Estimates, from a fitted model

Columns: ML-estimated highest Γ-point phonon frequency [cm⁻¹]; ML-estimated total thermal conductivity [W m⁻¹ K⁻¹]; ML-estimated melting temperature T_m [kelvin]
K2SiWS6 620 1.09 978
CdSc2O4 636 7.2 2269
LiBe2Cl4Br 669 1.38 545
Gd4C3 476 3.98 1751
CGdO 1524 5.1 1970
Te0.6S0.4 295 1.63 603
GaAs0.24P0.76 375 25.2 1570
ErOs2P2 469 16.9 2215